## a-SiTeSe (atomic ratio Si:Te:Se = 12:39:49)
ML-r²SCAN+D3 results
remark: a learned potential made the glass
formation energy: -0.08 eV/atom

## Mg3Cu5O8 (magnesium copper oxide) (P4/mmm, no. 123)
ML-r²SCAN+U results
ΔH_f: -1.56 eV/atom

## RaGaCu2N8 (radium gallium copper nitride) (P-3, no. 147)
ML-r²SCAN+U results
predicted band-gap energy: 0.00 eV

## TiBe4Sb3Au3 (P-1, no. 2)
ML-r²SCAN results
ρ(300 K): 50 μΩ cm

## AlAs0.125P0.75Sb0.125/Hg0.125Zn0.875Se, pseudomorphic on Ge(110)
ML-HSE06 with spin–orbit coupling results
remark: this method failed a lab check
VBO (AlAs0.125P0.75Sb0.125 − Hg0.125Zn0.875Se): 0.39 eV

## ZnS(110) covered by PdSi
ML-r²SCAN results
interface energy: 1.07 J/m^2

## Hf3Zr3CuSb2 (hafnium zirconium copper antimonide) (P-62m, no. 189)
ML-r²SCAN results
predicted band-gap energy: 0.00 eV

## Cs3TlAu6S5 (cesium thallium gold sulfide) (P31m, no. 157)
ML-r²SCAN and r²SCAN+rVV10 results
static k value: 7.8

## Zn2ScAlO5 (zinc scandium aluminum oxide) (P63/mmc, no. 194)
ML-HSE results
predicted band-gap energy: 4.28 eV

## Zn0.4375Mg0.5625Se/In0.3125Ga0.6875As, pseudomorphic on InP(001)
ML-HSE06 with spin–orbit coupling results
remark: this method failed a lab check
VBO (Zn0.4375Mg0.5625Se − In0.3125Ga0.6875As): -1.42 eV

## KYAu4 (P6/mmm), (21-31) surface
ML-RPBE results
adsorption energy of atomic hydrogen at the GGA-RPBE level: 0.12 eV

## Pa-Os-Sc compound PaOsSc2 (P21/m, no. 11), neutral V_{Sc}, Sc-rich limit
ML-r²SCAN results
formation energy E_f: 2.36 eV

## (100) Pr2(CN2)3 surface (C2/m, no. 12)
ML-r²SCAN+rVV10 results
remark: 4f levels left out
E_vac − E_VBM: 5.43 eV

## ZnS0.375Se0.625/In0.25Al0.75As, pseudomorphic on GaAs(001)
ML-HSE06 with spin–orbit coupling results
remark: this method failed a lab check
VBO (ZnS0.375Se0.625 − In0.25Al0.75As): -0.81 eV

## InAl3As4 (P-43m), Al migration by the interstitial mechanism, charge: 3, path: the easiest
ML-r²SCAN on a learned potential's paths results
activation barrier for hopping: 1.40 eV

## MoSeS (P-6m2, no. 187), Se_{Mo}, growth conditions giving the lowest defect formation energy
ML-r²SCAN+rVV10 with HSE06 band edges results
remark: further charges may be stable
defect formation energy with E_F halfway between the VBM and CBM: 3.61 eV